# Machine-learning estimates for materials that may not exist

ML-r2SCAN+rVV10 predicts that a film of Ag(001) on Si-terminated V₃Si(111) (A15 structure) (remark: this method failed a lab check) has a work of interfacial separation per unit area of 2.4 J m⁻².
ML-r2SCAN+rVV10 gives Sn(100) on MoO3(100) (molybdite structure) (remark: this method failed a lab check) a work of interfacial separation per unit area of 0.6 J m⁻².
ML-r2SCAN+rVV10 gives a film of V(110) on Si₂N₂O(110) (sinoite structure) (remark: this method failed a lab check) a work of interfacial separation per unit area of 2.9 J m⁻².
ML-r2SCAN+rVV10 gives Pb(111) on TaN(10−10) (tungsten carbide structure) (remark: this method failed a lab check) a work of interfacial separation per unit area of 0.9 J m⁻².
ML-r2SCAN+rVV10 predicts that a film of Ir(111) on Hf-terminated SrHfO₃(101) (orthorhombic perovskite structure) (remark: this method failed a lab check) has a work of interfacial separation per unit area of 1.6 J m⁻².
ML-r2SCAN+rVV10 gives Ag(111) on CeO2(111) (fluorite structure) (remark: this method failed a lab check) a work of interfacial separation per unit area of 0.9 J m⁻².
ML-r2SCAN+rVV10 gives a film of Os(0001) on B-terminated MgB₂(10−14) (aluminium diboride structure) (remark: this method failed a lab check) a work of interfacial separation per unit area of 3.6 J m⁻².
ML-r2SCAN+rVV10 gives a film of Os(0001) on Ga-terminated Ti₂GaC(0001) (211 MAX structure) (remark: this method failed a lab check) a work of interfacial separation per unit area of 4.3 J m⁻².
ML-r2SCAN+rVV10 gives a film of Sb(0001) on RuO₂(101) (rutile structure) (remark: this method failed a lab check) a work of interfacial separation per unit area of 0.8 J m⁻².
ML-r2SCAN+rVV10 gives NiAl(110) on TiSi-ended Ti5Si3(0001) (Mn5Si3 structure) (remark: this method failed a lab check) a work of interfacial separation per unit area of 3.0 J m⁻².
ML-r2SCAN+rVV10 gives a film of Ce(111) on LiF(110) (rock salt structure) (remark: this method failed a lab check) a work of interfacial separation per unit area of 0.7 J m⁻².
ML-r2SCAN+rVV10 predicts that a film of Y(0001) on B-terminated HfB₂(0001) (aluminium diboride structure) (remark: this method failed a lab check) has a work of interfacial separation per unit area of 5.4 J m⁻².
ML-r2SCAN+rVV10 predicts that K(110) on WB(110) (α-MoB structure) (remark: this method failed a lab check) has a work of interfacial separation per unit area of 1.2 J m⁻².
ML-r2SCAN+rVV10 gives a film of Pd(001) on AlN(10−10) (wurtzite structure) (remark: this method failed a lab check) a work of interfacial separation per unit area of 2.7 J m⁻².
ML-r2SCAN+rVV10 gives a film of Pb(001) on PtSi(210) (MnP structure) (remark: this method failed a lab check) a work of interfacial separation per unit area of 1.4 J m⁻².
ML-r2SCAN+rVV10 gives a film of Cu(111) on LiYF₄(101) (scheelite structure) (remark: this method failed a lab check) a work of interfacial separation per unit area of 0.4 J m⁻².
ML-r2SCAN+rVV10 predicts that a film of RuAl(110) on Pt₂Si(112) (ThH2 structure) (remark: this method failed a lab check) has a work of interfacial separation per unit area of 3.7 J m⁻².
ML-r2SCAN+rVV10 gives Ru(0001) on SrMoO3(110) (cubic perovskite structure) (remark: this method failed a lab check) a work of interfacial separation per unit area of 2.4 J m⁻².
ML-r2SCAN+rVV10 gives a film of Nb(110) on CdF₂(110) (fluorite structure) (remark: this method failed a lab check) a work of interfacial separation per unit area of 2.2 J m⁻².
ML-r2SCAN+rVV10 gives Sb(0001) on Li3PO4(110) (lithiophosphate structure) (remark: this method failed a lab check) a work of interfacial separation per unit area of 0.2 J m⁻².
ML-r2SCAN+rVV10 gives a film of TiAl(101) on IrO₂(110) (rutile structure) (remark: this method failed a lab check) a work of interfacial separation per unit area of 4.9 J m⁻².
ML-r2SCAN+rVV10 predicts that a film of Cu(001) on TiSi-terminated Ti₅Si₃(10−11) (Mn5Si3 structure) (remark: this method failed a lab check) has a work of interfacial separation per unit area of 3.2 J m⁻².
ML-r2SCAN+rVV10 gives a film of CoAl(110) on TiO₂(101) (anatase structure) (remark: this method failed a lab check) a work of interfacial separation per unit area of 1.1 J m⁻².
ML-r2SCAN+rVV10 gives Pb(111) on VSi-ended V3Si(001) (A15 structure) (remark: this method failed a lab check) a work of interfacial separation per unit area of 2.0 J m⁻².
ML-r2SCAN+rVV10 gives a film of Tl(0001) on Ca-terminated CaSnO₃(010) (orthorhombic perovskite structure) (remark: this method failed a lab check) a work of interfacial separation per unit area of 0.6 J m⁻².
ML-r2SCAN+rVV10 gives a film of Pd(001) on BeO(11−20) (wurtzite structure) (remark: this method failed a lab check) a work of interfacial separation per unit area of 0.9 J m⁻².
ML-r2SCAN+rVV10 predicts that a film of Cu₃Au(111) on LaScO₃(010) (orthorhombic perovskite structure) (remark: this method failed a lab check) has a work of interfacial separation per unit area of 1.2 J m⁻².
ML-r2SCAN+rVV10 gives a film of Al₃Sc(111) on ZrO₂(001) (baddeleyite structure) (remark: this method failed a lab check) a work of interfacial separation per unit area of 1.5 J m⁻².
ML-r2SCAN+rVV10 gives Sc(0001) on AlN(11−20) (wurtzite structure) (remark: this method failed a lab check) a work of interfacial separation per unit area of 2.6 J m⁻².
ML-r2SCAN+rVV10 gives a film of Tl(0001) on ZnO(10−10) (wurtzite structure) (remark: this method failed a lab check) a work of interfacial separation per unit area of 0.8 J m⁻².
ML-r2SCAN+rVV10 predicts that a film of Ir(111) on Si₂N₂O(110) (sinoite structure) (remark: this method failed a lab check) has a work of interfacial separation per unit area of 2.0 J m⁻².
ML-r2SCAN+rVV10 gives a film of Pd(111) on Sr-terminated SrHfO₃(010) (orthorhombic perovskite structure) (remark: this method failed a lab check) a work of interfacial separation per unit area of 1.1 J m⁻².